Rough figures, taken from calculations and perturbed at random

| crystal | symmetry | case | functional | remark | result |
|---|---|---|---|---|---|
| low quartz (SiO2) | - | complex formed by the O vacancy and an Al-on-Si substitution (VO–AlSi) | approximate HSE | - | pairing energy for Al_Si⁻ + V_O⁰ → (Al_Si–V_O)⁻ (positive if bound) 0.2 eV |
| wurtzite ZnO | P63mc | Cu on Zn's site next to Ga on Zn's site | approximate HSE | - | charge-state transition level (+/0) referenced to the VBM 2.38 eV |
| α-Al2O3 | R-3c, no. 167 | complex formed by the O vacancy and a Hf-on-Al substitution (VO–HfAl) | approximate HSE | - | pairing energy for Hf_Al⁻ + V_O²⁻ → (Hf_Al–V_O)³⁻ (positive if bound) 3.65 eV |
| 4H-SiC | P63mc | B on Si's site next to interstitial C | approximate HSE | - | charge-state transition level (0/-) referenced to the VBM 2.05 eV |
| monoclinic HfO2 | P21/c, no. 14 | complex formed by interstitial H and a Zr-on-Hf substitution (H_i–Zr_Hf) | approximate HSE | - | charge-state transition level (+/-) referenced to the VBM 3.61 eV |
| A-type La2O3 | - | complex formed by a native O interstitial and a Ge-on-La substitution (O_i–Ge_La) | approximate HSE | - | charge-state transition level (+/-) referenced to the VBM 1.93 eV |
| ordered Hf0.5Zr0.5O2 | Pc, no. 7 | complex formed by a Si-on-Hf substitution and a N-on-O substitution (SiHf–NO), alloy with ordered site occupancy | approximate HSE | N_O–Si_Hf(+7) may not be converged; the host may rearrange around N_O(+5); N_O(+5) may not be converged | pairing energy for N_O⁵⁺ + Si_Hf⁺ + h⁺ → (N_O–Si_Hf)⁷⁺ (positive if bound) 3.17 eV |
| cubic BAs | F-43m, no. 216 | B vacancy (VB) | approximate HSE | - | charge-state transition level (0/-) referenced to the VBM 0.8 eV |
| baddeleyite (ZrO2) | - | complex formed by interstitial F and a Ti-on-Zr substitution (F_i–Ti_Zr) | approximate HSE | Ti_Zr–F_i can rearrange into a lower defect | charge-state transition level (-/2-) referenced to the VBM 4.32 eV |
| InGaZnO4 | P2/m, no. 10 | complex formed by the In vacancy and a Hf-on-In substitution (VIn–HfIn), alloy with ordered site occupancy | approximate HSE | Hf_In–v_In can rearrange into a lower defect | pairing energy for EF at midgap (positive if bound) 1.37 eV |
| InP | - | complex formed by a Sn-on-In substitution and a N-on-P substitution (SnIn–NP) | approximate HSE | - | pairing energy for neutral pair from neutral constituents (positive if bound) -0.13 eV |
| alpha-quartz GeO2 | - | complex formed by a P-on-Ge substitution and a P-on-Ge substitution (PGe–PGe) | approximate HSE | the host may rearrange around P_Ge–P_Ge(0) | charge-state transition level (2+/0) referenced to the VBM 4.03 eV |
| 2H-WSe2 | P63/mmc | O on Se's site next to a vacancy of W | approximate HSE | - | charge-state transition level (0/-) under the CBM 0.8 eV |
| AlN | - | complex formed by a native N interstitial and an Y-on-Al substitution (N_i–Y_Al) | approximate HSE | - | pairing energy for Y_Al⁰ + N_i³⁻ → (Y_Al–N_i)³⁻ (positive if bound) 0.79 eV |
| HfSiO4 | I41/amd | P on Si's site next to Ti on Hf's site | approximate HSE | - | pairing energy for P_Si⁺ + Ti_Hf⁻ → (P_Si–Ti_Hf)⁰ (positive if bound) 0.67 eV |
| Y3Al5O12 | Ia-3d | Hf migration by the interstitial mechanism, garnet, charge +4 | approximate r²SCAN | r2SCAN's barrier changed by -0.31 eV from the smaller supercell to the larger, so it may not be converged in the cell's size; In r2SCAN a form with the displaced host atom further from the guest, or the host further rearranged, lies up to 0.2 eV below the lowest compact form | 3D migration barrier 1.99 eV |
| C | Fd-3m, no. 227 | complex formed by a substitutional Sn atom and a substitutional As atom (SnC–AsC) | approximate HSE | As_C–Sn_C(0) may not be converged; As_C–Sn_C(-1) may not be converged; at or just beyond a band edge in HSE06 | charge-state transition level (0/-) referenced to the VBM 4.9 eV |
| Si2N2O | Cmc21, no. 36 | complex formed by a B-on-Si substitution and a B-on-Si substitution (BSi–BSi) | approximate HSE | the host may rearrange around B_Si–B_Si(0) | pairing energy for B_Si⁰ + B_Si⁰ → (B_Si–B_Si)⁰ (positive if bound) 1.5 eV |
| rhombohedral perovskite LaAlO3 | - | complex formed by a Sr-on-La substitution and a Mg-on-Al substitution (SrLa–MgAl) | approximate HSE | the host may rearrange around Mg_Al–Sr_La(+2); the host may rearrange around Mg_Al–Sr_La(+1) | charge-state transition level (2+/+) under the CBM 4.79 eV |
| Si | - | complex formed by the vacancy and a substitutional Sb atom (VSi–SbSi) | approximate HSE | - | pairing energy for EF at midgap (positive if bound) 1.12 eV |
| beta-Si3N4 | - | complex formed by a Ge-on-Si substitution and a B-on-Si substitution (GeSi–BSi) | approximate HSE | - | charge-state transition level (0/-) under the CBM 4.89 eV |
| zinc-blende GaAs | F-43m | Si on As's site next to Zn on Ga's site | approximate HSE | - | pairing energy for Si_As⁻ + Zn_Ga⁻ → (Si_As–Zn_Ga)²⁻ (positive if bound) -0.8 eV |
| fluorite CaF2 | - | complex formed by an O-on-F substitution and a Na-on-Ca substitution (OF–NaCa) | approximate HSE | - | pairing energy for EF at midgap (positive if bound) -0.79 eV |
| bixbyite In2O3 | Ia-3 | C on O's site next to Ti on In's site | approximate HSE | C_O–Ti_In(+7) has rearranged away from the named sites; the host may rearrange around C_O–Ti_In(+7); C_O–Ti_In(+7) may not be converged; C_O(+6) may not be converged | pairing energy for C_O⁶⁺ + Ti_In⁺ → (C_O–Ti_In)⁷⁺ (positive if bound) -1.25 eV |
| MgO | Fm-3m | B on Mg's site next to Ti on Mg's site | approximate HSE | B_Mg–Ti_Mg(-2) has rearranged away from the named sites; the host may rearrange around B_Mg–Ti_Mg(-2); some electrons of B_Mg–Ti_Mg(-2) may be the host's own; B_Mg–Ti_Mg(-3) can rearrange into a lower defect; B_Mg–Ti_Mg(-3) has rearranged away from the named sites; the host may rearrange around B_Mg–Ti_Mg(-3); some electrons of B_Mg–Ti_Mg(-3) may be the host's own; B_Mg–Ti_Mg can rearrange into a lower defect | charge-state transition level (2-/3-) referenced to the VBM 6.17 eV |
| SnO | P4/nmm | Cu migration by the interstitial mechanism, tetragonal, charge +1 | approximate r²SCAN | - | E_mig within the (0 0 1) plane 0.34 eV |
| wurtzite GaN | P63mc | vacancy of Ga next to interstitial H | approximate HSE | - | pairing energy for neutral pair from neutral constituents (positive if bound) 5.1 eV |
| Ge | - | complex formed by the vacancy and a substitutional C atom (VGe–CGe) | approximate HSE | - | pairing energy for EF at the CBM (positive if bound) 0.17 eV |
| ZnTe | - | complex formed by the Zn vacancy and a N-on-Te substitution (VZn–NTe) | approximate HSE | N_Te–v_Zn can rearrange into a lower defect | pairing energy for EF at midgap (positive if bound) -0.92 eV |
| h-BN | - | complex formed by an O-on-N substitution and a N-on-B antisite defect (ON–NB) | approximate HSE | - | charge-state transition level (+/0) referenced to the VBM 1.69 eV |
| CuAu-I ordered InGaAs2 | P-4m2 | Zn on Ga's site next to a vacancy of Ga, an ordered alloy | approximate HSE | Zn_Ga–v_Ga(-1) can rearrange into a lower defect; Zn_Ga–v_Ga can rearrange into a lower defect; v_Ga can rearrange into a lower defect | pairing energy for Zn_Ga⁻ + V_Ga⁻ + h⁺ → (Zn_Ga–V_Ga)⁻ (positive if bound) 0.1 eV |
| wurtzite BeO | P63mc, no. 186 | complex formed by the O vacancy and the Be vacancy (VO–VBe) | approximate HSE | v_Be–v_O(-4) is lower with its parts further apart; v_Be–v_O(-4) may not be converged; some electrons of v_O(-4) may be the host's own; v_O(-4) has rearranged away from the named sites; v_O(-4) may not be converged; the host may rearrange around v_O(-4) | pairing energy for EF at the CBM (positive if bound) -3.34 eV |